compound	theory	interface energy [J/m²]
ZrRh3 contact to AlP(001)	ML-r2SCAN meta-GGA	0.1
Ti3Cu4 contact to InGaAs2(001)	ML-r2SCAN meta-GGA	-0.3